Rough figures, taken from calculations and perturbed at random.

At the approximate HSE06 level, the metastable trap level Et − Ev (+/0) for a complex of H in an interstitial position and a P atom occupying a C lattice site (H_{i}–P_{C}) in 4H-SiC is about 0.32 eV.
With exchange and correlation described by approximate HSE06, the metastable trap level Et − Ev (+/0) for a complex of a La-site vacancy and a N atom occupying an O lattice site (V_{La}–N_{O}) in rhombohedral perovskite LaAlO3 (remark: the host may rearrange around N_O–v_La(0)) is about 2.5 eV.
The short answer is that the approximate HSE06 metastable trap level Et − Ev (6+/5+) for C on O's site next to F on O's site in bixbyite In2O3 (Ia-3) (remark: the host may rearrange around C_O–F_O(+5); C_O–F_O(+5) may not be converged) is about 1.48 eV.
This section concerns a N atom occupying an O lattice site (N_{O}) in ZnO, whose metastable trap level Et − Ev (+/0) in approximate PBE0 is about 0.71 eV.
Using approximate r²SCAN, we find that the metastable trap level Et − Ev (0/-) for H in an interstitial position (H_{i}) in GaAs is 0.34 eV.
The approximate HSE06 value of the metastable trap level Et − Ev (4+/3+) for Ba on Hf's site next to C on O's site in monoclinic HfO2 (P21/c) (remark: the host may rearrange around Ba_Hf–C_O(+4); Ba_Hf–C_O(+4) may not be converged) is about 3.15 eV.
In the approximate PBE0 description of a complex of H in an interstitial position and a N atom occupying an O lattice site (H_{i}–N_{O}) in zircon-type HfSiO4, the metastable trap level Et − Ev (2+/+) is 1.42 eV.
Based on approximate PBE0, the metastable trap level Et − Ev (2+/+) for a Si-site vacancy (V_{Si}) in zircon-type HfSiO4 (remark: v_Si(+2) can rearrange into a lower defect; the host may rearrange around v_Si(+2); v_Si can rearrange into a lower defect) is estimated at about 0.68 eV.
Note that the approximate HSE06 metastable trap level Et − Ev (3+/2+) for a complex of a Cl atom occupying an O lattice site and an Al atom occupying a Zr lattice site (Cl_{O}–Al_{Zr}) in monoclinic ZrO2 (P21/c) is 0.30 eV.
In this work, the metastable trap level Et − Ev (0/-) for a complex of an Al-site vacancy and a Hf atom occupying an Al lattice site (V_{Al}–Hf_{Al}) in rhombohedral LaAlO3 at the approximate r²SCAN level is about -0.10 eV.
The short answer is that the approximate r²SCAN metastable trap level Et − Ev (+/0) for a complex of a F atom occupying an O lattice site and a F atom occupying an O lattice site (F_{O}–F_{O}) in cubic Sc2O3 (Ia-3) is about 4.38 eV.
Q: What is the approximate HSE06 metastable trap level Et − Ev (+/0) for Sn on Hf's site next to Ta on Hf's site in monoclinic HfO2 (P21/c)? A: 5.0 eV.
